crystal & functional & ideal work of separation (unrelaxed) [J/m^2] \\
\hline
1L ZrNCl/graphite & ML-r2SCAN+rVV10 & 0.29 \\